| crystal | symmetry | case | method | remark | result |
|---|---|---|---|---|---|
| glassy Si0.04Sb0.96 | - | - | ML-r²SCAN+D3 | a learned potential made the glass | formation energy per atom -0.03 eV atom⁻¹ |
| CoS2 (100) [Pa-3]/SrTiO3 (100) [Pm-3m] | - | - | ML-r²SCAN+rVV10 | this method failed a lab check | interface separation energy 0.79 J/m^2 |
| Pr2AuN | P4/nmm | - | ML-hybrid DFT (HSE06) | 4f levels left out | predicted energy gap 0.00 eV |
| single-layer WSe2/NiTe2 interface | - | - | ML-r²SCAN+rVV10 | - | work per unit area to rigidly separate the interface 0.30 J/m^2 |
| Mn2Ag4SnS | P4/mmm | (111) surface | ML-DFT (r2SCAN) | - | work function φ 4.28 eV |
| In0.125Ga0.875P0.75Sb0.25/InxGa1−xAs (x = 0.5) heterojunction on InP(001) | - | - | ML-HSE06 with spin–orbit coupling | this method failed a lab check | conduction band offset ΔEc (positive if lower in the first layer) -0.55 eV |
| NdTm3S6 | P2_1/m | temp. 300 K | ML-DFT (r2SCAN) | - | kL (no isotope scattering) 3.6 W/m·K |
| Sc3AgZn8 | P3m1 | - | ML-DFT (r2SCAN) | - | formation energy -0.33 eV atom⁻¹ |
| BaTiO3/Ba0.5Ca0.5Hf0.75Ge0.25O3 on K0.5Ag0.5Ta0.5Nb0.5O3(001) | - | - | an ML model of a dielectric-dependent hybrid with spin–orbit coupling | this method failed a lab check | valence band offset ΔEv (positive if lower in the second layer) 0.74 eV |
| melt-quenched amorphous Co0.76La0.11P0.13 | - | - | ML-DFT (r2SCAN) | a learned potential made the glass | formation energy per atom -0.13 eV atom⁻¹ |
| Sr2MoO5 | C2/c | - | ML-hybrid DFT (HSE06) | - | formation energy -2.57 eV atom⁻¹ |
| Ba2La | I4/mmm | - | ML-r²SCAN+rVV10 | - | predicted energy gap 0.00 eV |
| glassy Hf0.51Y0.49O1.755 | - | - | ML-DFT (r2SCAN) | a learned potential made the glass | static k value 19.3 |
| ThCu2P2 (0001) [P-3m1] with a Sr2ZnN2 (001) [I4/mmm] overlayer | - | - | ML-r²SCAN+rVV10 with HSE06 band edges | - | valence band offset ΔEv (positive if lower in the substrate) -0.05 eV |
| melt-quenched amorphous Fe0.66Hf0.07B0.27 | - | - | ML-DFT (r2SCAN) | a learned potential made the glass | formation energy per atom -0.05 eV atom⁻¹ |
| TiLaFe2(110) | Fm-3m | - | ML-DFT (r2SCAN) | - | work function φ 3.01 eV |
| CsFeO4 | Pnma | neutral O vacancy, O-rich | ML-r²SCAN+U | - | formation energy 0.09 eV |
| BiGaS3 | Pc | - | ML-r²SCAN and r²SCAN+rVV10 | - | static dielectric constant 20.4 |
| Ar (110) [Fm-3m]/RbLuO2 (0001) [R-3m] | - | - | ML-r²SCAN+rVV10 | this method failed a lab check | interface separation energy 0.12 J/m^2 |
| La8H12C8SN2 | P-1 | - | ML-r²SCAN+rVV10 | - | conduction-band effective mass 1.96 m₀ |
| SrLa4GeTe8 | Cmcm | Li on Sr's site | ML-hybrid DFT (HSE06) | further charges may be stable | (+1/0) CTL above the VBM 0.15 eV |
| InxAl1−xAs (x = 0.875)/In0.0625Al0.625Ga0.3125As0.1875Sb0.8125 heterojunction on GaSb(001) | - | - | ML-HSE06 with spin–orbit coupling | this method failed a lab check | conduction band offset ΔEc (positive if lower in the first layer) 1.16 eV |
| amorphous Si51Ta37Sc12 oxynitride with 30% N | - | - | an ML model of a learned potential | - | volumetric mass density 4.84 g cm⁻³ |
| Ba4TaTi3Ir8 | P4/mmm | - | ML-DFT (r2SCAN) | - | bulk modulus B 84 GPa |
| chalcopyrite Ga0.5Al0.5N | - | C-for-N substitution | ML-r²SCAN with HSE06 band edges | further charges may be stable | (0/-1) CTL above the VBM 1.60 eV |
| HfN (100) [Fm-3m]/YH2 (110) [Fm-3m] | - | - | ML-r²SCAN+rVV10 | this method failed a lab check | interface separation energy 1.58 J/m^2 |
| KRa2NpTe6 | Fm-3m | - | ML-DFT (r2SCAN) | - | formation energy -1.29 eV atom⁻¹ |
| Ge2PdO6 | C2/c | - | ML-DFT (r2SCAN) | - | static dielectric constant 7.9 |
| Ca5BeTe6(10-1) | C2/m | from the bulk band edges | ML-hybrid DFT (HSE06) | - | ionization potential 4.90 eV |
| Na2AlO(BO3) | P21/c | - | ML-hybrid DFT (HSE06) | - | high-frequency relative permittivity 2.28 |
| glassy La0.66Zn0.34O1.33 | - | - | ML-r²SCAN with HSE06's shift | a learned potential made the glass; this method failed a lab check | predicted Tauc gap 4.25 eV |
| Rb2Rh2NpS6 | C2/m | - | ML-r²SCAN+rVV10 | - | isotopically pure average lattice thermal conductivity at 300 K (r2SCAN, BTE) 3.9 W/m·K |